Surrogate-model predictions

| Formula | Method | Remark | Work of separation W_sep [J/m²] |
|---|---|---|---|
| R-3m RbLuSe2(10-14) on R-3m RbLuS2(10-14) | surrogate r2SCAN+rVV10 | - | 1 |
| film of I4/mmm La₂BiO₂ (103) on Fm3̄m ZrN (100) | surrogate r2SCAN+rVV10 | - | 1.5 |
| P63/mmc MnAs(10-10) on P-3m1 MgI2(0001) | surrogate r2SCAN+rVV10 | this method failed a lab check: work of separation | 0.2 |
| film of P4₃2₁2 Cu₂S (101) on R3̄m LaCuO₂ (011̄2) | surrogate r2SCAN+rVV10 | - | 0.7 |
| film of Cmcm Pd₃S (110) on Pm3̄m HfRu (110) | surrogate r2SCAN+rVV10 | - | 3.7 |
| film of P4/mmm PdHg (110) on I4/mmm TiAl₃ (001) | surrogate r2SCAN+rVV10 | - | 2.8 |
| film of P6/mmm NbB₂ (101̄1) on Fm3̄m Mg₂Sn (111) | surrogate r2SCAN+rVV10 | this method failed a lab check: work of separation | 1.4 |
| film of Fd3̄m C (100) on P4/nmm LaOF (001) | surrogate r2SCAN+rVV10 | - | 1.3 |
| film of Pnma YF₃ (010) on F4̄3m ZnS (110) | surrogate r2SCAN+rVV10 | - | 0.3 |
| P4/mmm Ba2Nb5O9(001) on P-3m1 BaMg2Bi2(0001) | surrogate r2SCAN+rVV10 | this method failed a lab check: work of separation | 1.1 |
| film of Im3̄m Na (110) on P3̄m1 SrZn₂P₂ (0001) | surrogate r2SCAN+rVV10 | this method failed a lab check: work of separation | 0.7 |
| HfSi₂ (111) with an Al₃Sc (111) overlayer | surrogate r2SCAN+rVV10 | this method has passed no lab check, and failed one on pairs that react | 2.3 |
| film of Fm3̄m ScSe (100) on I4̄ Cu₂ZnSnS₄ (100) | surrogate r2SCAN+rVV10 | this method failed a lab check: work of separation | 1.3 |
| P63/mmc Ti2AlC(0001) on Fm-3m Al(111) | surrogate r2SCAN+rVV10 | - | 3.6 |
| Pm-3m TiRu(110) on Im-3m Nb(100) | surrogate r2SCAN+rVV10 | - | 4.2 |
| film of Cmcm ZrSi₂ (010) on Cmcm ZrSi (001) | surrogate r2SCAN+rVV10 | - | 3 |
| film of P4₃2₁2 Y₂Ge₂O₇ (001) on I4/mmm Ba₂PbO₄ (001) | surrogate r2SCAN+rVV10 | - | 0.9 |
| film of Fm3̄m Ni (111) on P4/mbm Ta₃B₂ (100) | surrogate r2SCAN+rVV10 | - | 4.8 |
| film of P4/nmm LaSF (001) on I4̄2d CuInSe₂ (101) | surrogate r2SCAN+rVV10 | - | 0.4 |
| film of Fm3̄m ErAs (100) on Im3̄m Ir₃Ge₇ (100) | surrogate r2SCAN+rVV10 | - | 1.5 |
| film of C2/m NbAs₂ (201̄) on Pm3̄m LuMg (100) | surrogate r2SCAN+rVV10 | - | 3.4 |
| film of P2/c YTaO₄ (001) on Pm3̄m Sr₃BiN (100) | surrogate r2SCAN+rVV10 | - | 1.4 |
| film of Cmcm ScGe (001) on Fm3̄m Ag (111) | surrogate r2SCAN+rVV10 | - | 1.8 |
| film of R3̄c Ti₂O₃ (011̄2) on P4̄2₁c Pd₄Se (001) | surrogate r2SCAN+rVV10 | - | 2.5 |